Surrogate-model predictions

We ran ML-r²SCAN+rVV10 on P63/mmc Hf(10-10) on P42/mnm TaO2(100) and found that its ideal work of separation (W_sep) is 3.6 J m⁻².

When cubic TiRe (110) on a tetragonal Pt2Si (101) substrate is calculated with ML-r²SCAN+rVV10, the ideal work of separation (W_sep) is 4 J m⁻².